## amorphous In26S42Se32
ML-r2SCAN+rVV10 results
remark: a learned potential made the glass
mass per unit volume: 4.29 g/cm³

## InSnSe3 (No. 148)
ML-r2SCAN+rVV10 results
estimated bandgap energy: 0.40 eV

## In0.1875Ga0.8125Sb/CdSe0.8125Te0.1875 on AlAs0.55Sb0.45(110)
ML-HSE06 with spin–orbit coupling results
remark: this method failed a lab check
band offset CBM(second layer) − CBM(first layer): -0.46 eV

## Sm2CrS4 (No. 29), (010) facet, from the bulk band edges
ML-hybrid DFT (HSE06) results
remark: 4f levels left out
ionization potential (IP): 5.39 eV